Estimated by a model fitted to DFT

Calculations on Mn on Hf's site next to interstitial H in monoclinic HfO2 [P21/c] with ML-predicted HSE yield a binding energy E_b (isolated defects minus complex) for Mn_Hf (q = -2) + H_i (q = +1) -> (Mn_Hf–H_i) (q = -1) of 1.04 eV.